Surrogate-model predictions

Crystal  Functional  Remark  Interfacial work of separation [J/m^2]
LuPd(110) on SnO$_{2}$(101)  ML-estimated r2SCAN+rVV10  this method failed a lab check: work of separation  3.49
Fd-3m LaNi2(110) on R-3c TeO3(01-12)  ML-estimated r2SCAN+rVV10  this method failed a lab check: work of separation  5.11
Ni$_{3}$Sn$_{4}$(100) on V$_{3}$Si(111)  ML-estimated r2SCAN+rVV10  -  3.73
AgYTe$_{2}$(101) on LaOF(101)  ML-estimated r2SCAN+rVV10  -  0.78
PtCoO$_{2}$(11$\bar{2}$0) on Ca$_{2}$GeO$_{4}$(101)  ML-estimated r2SCAN+rVV10  this method failed a lab check: work of separation  1.53
Pt$_{3}$Si(110) on BaSiO$_{3}$(001)  ML-estimated r2SCAN+rVV10  this method failed a lab check: work of separation  1.22
Sb$_{2}$Te(0001) on TiTc(111)  ML-estimated r2SCAN+rVV10  -  3.48
Cu$_{3}$Au(111)/Ta$_{2}$B(101)  ML-estimated r2SCAN+rVV10  this method has passed no lab check, and failed one on pairs that react  3.98
CuMnAs(001) on ZnSnP$_{2}$(100)  ML-estimated r2SCAN+rVV10  this method failed a lab check: work of separation  1.84
Mo(100) on Ba$_{5}$Nb$_{4}$O$_{15}$(0001)  ML-estimated r2SCAN+rVV10  this method failed a lab check: work of separation  1.35
SrNbO$_{3}$(100) on TaSi$_{2}$(10$\bar{1}$0)  ML-estimated r2SCAN+rVV10  -  2.42
Pm-3m VTc(111) on F-43m ZnTe(111)A  ML-estimated r2SCAN+rVV10  this method failed a lab check: work of separation  2.52
Mo(111) on Sc$_{2}$C(0001)  ML-estimated r2SCAN+rVV10  -  3.01
Mg$_{2}$Sn(111) on ZnO$_{2}$H$_{2}$(010)  ML-estimated r2SCAN+rVV10  -  1.52
Fm-3m MgO(100) on Fm-3m NiO(100)  ML-estimated r2SCAN+rVV10  -  2.73
IrSi(101) on Nd$_{2}$O$_{3}$(0001)  ML-estimated r2SCAN+rVV10  this method failed a lab check: work of separation  1.45
C2/m CuAl(11-2) on P-6m2 WN(10-10)  ML-estimated r2SCAN+rVV10  -  1.69
TaN(10$\bar{1}$0) (P$\bar{6}$2m) on Ca$_{3}$Ti$_{2}$O$_{7}$(110)  ML-estimated r2SCAN+rVV10  this method failed a lab check: work of separation  2.36
TaSi$_{2}$(0001) on KErTe$_{2}$(10$\bar{1}$1)  ML-estimated r2SCAN+rVV10  this method failed a lab check: work of separation  0.85
Ta(110) on Nb$_{4}$O$_{5}$(101)  ML-estimated r2SCAN+rVV10  -  3.16
R-3 Ba2BiSbO6(10-11) on R-3m RbTmO2(0001)  ML-estimated r2SCAN+rVV10  -  0.78
NbRu(110) on RbHoS$_{2}$(10$\bar{1}$1)  ML-estimated r2SCAN+rVV10  this method failed a lab check: work of separation  1.29
B1 NaI(110)/orthorhombic LaCrO3(001) interface  ML-estimated r2SCAN+rVV10  -  0.6
Fm-3m CaF2(110) on Pnma YCrO3(001)  ML-estimated r2SCAN+rVV10  -  1.35
PtCoO$_{2}$(01$\bar{1}$2) on VNi$_{3}$(101)  ML-estimated r2SCAN+rVV10  -  4.11
LaSb(100) on PrBr$_{3}$(11$\bar{2}$0)  ML-estimated r2SCAN+rVV10  this method failed a lab check: work of separation  0.34
Cu(001)/Co-terminated CoSi(111)  ML-estimated r2SCAN+rVV10  this method has passed no lab check, and failed one on pairs that react  3.03
Fm-3m RbCl(110) on Pm-3m UO3(110)  ML-estimated r2SCAN+rVV10  -  0.52
TiRe(100) on K$_{2}$UO$_{4}$(001)  ML-estimated r2SCAN+rVV10  this method failed a lab check: work of separation  1.16
I4/m Nb5Te4(110) on I4/mmm Y2BiO2(101)  ML-estimated r2SCAN+rVV10  -  0.78
MoC(10$\bar{1}$0) on ZrTe(10$\bar{1}$0)  ML-estimated r2SCAN+rVV10  -  0.63
C2/m Nb6C5(110) on C2/m In2Ge2O7(111)  ML-estimated r2SCAN+rVV10  this method failed a lab check: work of separation  2.8